Properties predicted by machine learning for known or invented materials:

Formula  Method  Remark  n-type barrier height [eV]
cubic PaAs(100)/trigonal SrMg2N2(0001) Schottky contact  ML-r2SCAN+rVV10 with HSE06 band edges  this method failed a lab check  1.0
tungsten(111) [Pm-3n]/tetragonal BaAu2O4(110) Schottky contact  ML-r2SCAN+rVV10 with HSE06 band edges  this method failed a lab check  1.1
cubic tantalum(110)/orthorhombic antimony trisulfide (101) Schottky contact  ML-r2SCAN+rVV10 with HSE06 band edges  this method failed a lab check  0.9
tetragonal Zr2Ni(211)/hexagonal calcium monophosphide (10-10) Schottky contact  ML-r2SCAN+rVV10 with HSE06 band edges  this method failed a lab check  0.2
cubic platinum(111)/orthorhombic Cd2GeAs4(100) Schottky contact  ML-r2SCAN+rVV10 with HSE06 band edges  this method failed a lab check  0.5
hexagonal zirconium diboride (10-11)/orthorhombic tantalum(V) nitride (110) Schottky contact  ML-r2SCAN+rVV10 with HSE06 band edges  this method failed a lab check  0.3
Pm-3m NiAl(111) on F-43m BAs(110)  ML-r2SCAN+rVV10 with HSE06 band edges  this method failed a lab check  1.4
cubic nickel disilicide (110)/orthorhombic barium metaniobate (021) Schottky contact  ML-r2SCAN+rVV10 with HSE06 band edges  this method failed a lab check  0.4